The ML-estimated Debye temperature θ_D of V₀.₉₆Nb₀.₀₄ at room temperature is 340 K.
The ML-estimated Debye temperature θ_D of NaTmSe2 at room temperature is 290 K.
The ML-estimated Debye temperature θ_D of I4/m Sr2CuTe0.07W0.93O6 at room temperature is 350 K.
The ML-estimated Debye temperature θ_D of DyGe12Os4 at room temperature is 350 K.
The ML-estimated Debye temperature θ_D of NiS₁.₅Se₀.₅ at room temperature is 390 K.
The ML-estimated Debye temperature θ_D of CaAgAs₀.₉Si₀.₁ at room temperature is 270 K.
The ML-estimated Debye temperature θ_D of NdCa₃Ga₇ at room temperature is 250 K.
The ML-estimated Debye temperature θ_D of Li(MoSe)₂ at room temperature is 220 K.